monoclinic C18H16As2PtGe2 in Cc, monoclinic by ML-r²SCAN+rVV10 shifted to the HSE06 gap -> direct absorption at 589 nm 0.0 per μm